Surrogate-model predictions (not simulated directly)

* NbVCoCu8 (C2/m): ML-r²SCAN total magnetic moment per atom 0.00 μB per atom
* TbV13Ag6O37 (I-42m), at 300 K: ML-r²SCAN thermal diffusivity α (lattice only) 0.5 mm²/s
* CAsOF7 (P21/m): ML-r²SCAN predicted direct gap Eg,dir with spin-orbit coupling included 6.1 eV
* BiI10O30Rb4Tl (C2): ML-r²SCAN vibrational Helmholtz free energy at 600 K -101 meV/atom
* Ba5CaMnInC4N (I4/mmm): ML-r²SCAN density 4.6 g/cm3
* Ag3HfSb4Sr2 (Amm2): ML-r²SCAN+rVV10 density 7.3 g/cm3
* Ag2Ca2Sr (I4/mmm): ML-r²SCAN DOS at EF 0.66 per eV per atom
* Ca3O14P4Sr (P2_1/c): ML-r²SCAN Debye temperature 490 K
* CrPtTa6Zn10 (P-1): ML-r²SCAN average interband contribution to Im(ε) in the 800–2500 nm range 44
* tetragonal MoO2(001)/rhombohedral BaGeF6(01-12): ML-r²SCAN+rVV10 with HSE06 band edges (remark: this method failed a lab check) barrier height ΦBp 6.5 eV
* In0.125Ga0.875As0.125Sb0.875/In0.125Al0.875As0.4375Sb0.5625 heterostructure, strained to GaAs (001): ML-HSE06 with spin–orbit coupling predicted band gap Eg of In0.125Ga0.875As0.125Sb0.875 0.42 eV
* Al3PdPt4Y2 (P-4m2): ML-r²SCAN formation energy with SOC -1.1 eV atom⁻¹
* Ag2FeZr2 (C2/m): ML-r²SCAN lowest plasmon frequency 12 eV
* Nb3Rh2Y2 (C2/m): ML-r²SCAN Re(ε) at 633 nm -2
* BeGa2Te4 (I-42m): ML-r²SCAN+rVV10 pressure coefficient of the band gap dE_g/dP -33 meV/GPa
* O9Rb2Si3Ti (P-1): ML-r²SCAN with spin–orbit coupling spin-splitting energy ΔE (CB) 0 meV